Estimates, from a fitted model

For each compound: ML-estimated band gap [eV]; ML-estimated average volume per atom [Å³]
Rb1.36Tl0.64TeCl6 | 2.7 30
Ag2Te3S5 | 1.7 25
CdAl4Sb4Se | 1.6 29
BaNi1.5Zn0.5P2O8 | 4.3 12.1
CdSmRbSe3 | 2.4 30
Rb2ZrSb2S6 | 1.8 28
Bi0.43Sc0.57SI | 1.6 30
YPS3.98O0.02 | 3.1 23
AgGd3Te5 | 0.9 31
AgIn0.75Al0.25Se2 | 1.6 26
Mg0.01Fe0.99AgO2 | 1.8 12.4
Mo3P2O9 | 2.0 12.4
FeS0.6741Se0.2889 | 0.8 16.9
SiIrSb (F-43m) | 1.1 18.4
KCr0.9Bi0.1S2 | 1.5 21
CrP3O6 | 3.0 13.4